{"compound": "NiPd₂O₄", "space_group": "C2/c", "method": "ML-r2SCAN+U", "density ρ [g/cm^3]": 7.24}
{"compound": "Au₁₂Pt₅Pd₁₀Ag₂Ni", "space_group": "Cm", "method": "ML-r²SCAN", "density ρ [g/cm^3]": 16.2}